Machine-learning estimates, not calculations

cubic LaTe (100)/anti-K2NiF4-type Ca4Bi2O (001) interface by ML-estimated r2SCAN+rVV10 (remark: this method failed a lab check: work of separation) → W_sep 1.07 J m-2
Pm-3m LaMg(110) on Pm-3m Ni3Si(110) by ML-estimated r2SCAN+rVV10 → W_sep 3.67 J m-2
P6/mmm VB2(10-11) on P6/mmm LaCu2(0001) by ML-estimated r2SCAN+rVV10 → W_sep 2.75 J m-2
Ni(111) on MgB-ended MgB2(10−14) (aluminium diboride structure) by ML-estimated r2SCAN+rVV10 (remark: this method has passed no lab check, and failed one on pairs that react) → W_sep 3.34 J m-2
cubic ZrIr3 (110)/TiSi2 (001) [Fddd] interface by ML-estimated r2SCAN+rVV10 → W_sep 5.39 J m-2
hexagonal Pt2B (0001)/trigonal SrGeTeO6 (0001) interface by ML-estimated r2SCAN+rVV10 (remark: this method failed a lab check: work of separation) → W_sep 0.71 J m-2
P63/mmc Lu(10-10) on P63/mmc Ti(0001) by ML-estimated r2SCAN+rVV10 → W_sep 3.36 J m-2
orthorhombic Ag2BaSnS4 (100)/rhombohedral KYS2 (0001) interface by ML-estimated r2SCAN+rVV10 → W_sep 0.24 J m-2
face-centered cubic Au (100)/cubic RuAl (110) interface by ML-estimated r2SCAN+rVV10 → W_sep 3.48 J m-2
orthorhombic Nb5B6 (010)/orthorhombic Ba2ZnAs2 (010) interface by ML-estimated r2SCAN+rVV10 (remark: this method failed a lab check: work of separation) → W_sep 2.01 J m-2
hexagonal LaCu2 (0001)/α-CaF2 (111) interface by ML-estimated r2SCAN+rVV10 (remark: this method failed a lab check: work of separation) → W_sep 0.48 J m-2
face-centered cubic Al (111)/orthorhombic Cu2SnTe3 (101) interface by ML-estimated r2SCAN+rVV10 → W_sep 1.1 J m-2